Crystal; Symmetry; Method; Bulk modulus [GPa]
CaHfAs2; No. 26; ML-r2SCAN; 73
Cu2HfTe3; No. 12; ML-r2SCAN; 43.9
Y3Rh2AgIn3; No. 12; ML-r2SCAN; 90
Mg2TaTe4; No. 38; ML-r2SCAN+rVV10; 41.6
Li16YAl7B8O32; No. 1; ML-r2SCAN; 103
K2SrTiO4; No. 31; ML-r2SCAN; 45.2
CaPd2Sn; No. 59; ML-r2SCAN; 68
CaRh4Ge6; No. 121; ML-PBEsol; 141